RaHfCrN$_4$ [P2$_1$/m] by ML-DFT-r2SCAN -> estimated band gap 1.68 eV
LiPbPuO$_5$ [C2/c] by ML-r2SCAN+U -> estimated band gap 1.57 eV
amorphous aluminum titanium oxide (Ti/(Al+Ti) = 0.09) by ML-DFT-r2SCAN (remark: a learned potential made the glass) -> static relative permittivity 9.7
TcH17C11N6O5 [P3m1] by ML-r2SCAN+rVV10 -> estimated band gap 2.50 eV
tetragonal SnO$_2$ (100) covered by rock-salt MgO (100) by ML-r2SCAN+rVV10 with HSE06 band edges -> valence-band offset (MgO minus SnO$_2$) 0.63 eV
monolayer GeS/Cu (100) by ML-r2SCAN+rVV10 -> unrelaxed work of adhesion 1.27 J m⁻²
rhombohedral AgScO$_2$ (01$\bar{1}$2) covered by rhombohedral MgPdF$_6$ (01$\bar{1}$2) by ML-r2SCAN+rVV10 with HSE06 band edges -> valence-band offset (MgPdF$_6$ minus AgScO$_2$) -2.94 eV
Sn$_3$O$_2$F$_2$ [Cmc2$_1$], (0 1 0) facet, from the bulk band edges by ML-DFT-HSE06 -> E$_{vac}$ − E$_{VBM}$ 5.57 eV